Machine-learning estimates, not calculations

Compound & Case & Functional & Remark & Transition level above valence band (+5/+3) [eV] \\
\hline
crystalline InGaZnO4, with Ga and Zn ordered in rows & antimony replacing a zinc atom next to a Se_O substitution & ML-HSE06 & shallow levels aren't counted & 0.06 \\